A fitted model's guesses for real and hypothetical materials:

| compound | space group | method | estimated least direct gap [eV] |
|---|---|---|---|
| Tl$_3$PbI$_5$ | P2$_1$2$_1$2$_1$ | ML-r²SCAN+rVV10 | 2.78 |
| Zn2SnO3 | P21 | ML-r2SCAN | 2.27 |
| Cs2U2S5 | Cmce | ML-r²SCAN+rVV10 | 0.50 |
| KSnNbO$_5$ | Amm2 | ML-HSE06 | 4.44 |
| ZnInTiN$_3$ | P6$_3$mc | ML-r2SCAN | 1.69 |
| Na4CaCr3O12 | I-42d | ML-GW (G0W0 from r²SCAN) | 5.36 |
| Ga$_4$Se$_3$Sb | P6$_3$mc | ML-r²SCAN+rVV10 | 0.58 |
| FrK$_2$PtO$_4$ | I-4m2 | ML-HSE06 | 2.17 |
| TlZnBrF2 | P21/m | ML-r²SCAN+rVV10 | 3.92 |
| SNGS | C2/c | ML-GW (G0W0 from r²SCAN) | 6.34 |
| LaRbF$_4$ | P-6 | ML-r2SCAN | 7.55 |
| Ce2US5 | Pnma | ML-r2SCAN | 0.18 |
| K$_3$NbO(HF$_2$)F$_5$ | C2/c | ML-HSE06 | 6.46 |
| Ru3VSb2(PO4)6 | R3 | ML-r²SCAN+U | 0.53 |
| K$_3$VO$_2$S$_2$ | P2$_1$/c | ML-r2SCAN | 2.72 |
| C$_{11}$H$_{15}$N$_3$O$_7$ | P-1 | ML-r²SCAN+rVV10 | 2.82 |
| Rb4PuUNiPt2Se10 | P-1 | ML-HSE06 | 1.41 |
| NaSr4B3N6 | Im-3m | ML-r2SCAN | 3.18 |
| Tl$_6$TeO$_6$ | R-3 | ML-r2SCAN | 2.17 |
| MgBeZn$_2$S$_4$ | R3 | ML-r2SCAN | 3.63 |
| Al$_3$TaO$_6$ | Pnnm | ML-r2SCAN | 1.88 |
| cesium molybdate | Pnma | ML-HSE06 | 6.20 |
| RbTlCu$_2$Cl$_4$ | I222 | ML-HSE06 | 4.14 |
| Rb$_2$SeBr$_6$ | Fm-3m | ML-HSE06 | 2.57 |
| Lu$_4$HfTi$_3$O$_{14}$ | P1 | ML-r²SCAN+U | 3.55 |
| K$_2$SrHfSe$_4$ | P2/m | ML-r²SCAN+rVV10 | 1.24 |
| BPd$_2$RuO$_6$ | P1 | ML-r2SCAN | 0.37 |
| Na$_4$Zn$_8$Cu$_9$O$_{19}$ | P2$_1$ | ML-HSE06 | 2.83 |
| TlMg2In2Cl7 | C2/m | ML-r²SCAN+rVV10 | 3.54 |
| InHfO$_4$ | P2$_1$/c | ML-r²SCAN+U | 2.54 |
| ZrSn2S6 | R3 | ML-HSE06 | 1.95 |
| Ba4Sr6Nb6O25 | Pmn21 | ML-r²SCAN+rVV10 | 2.72 |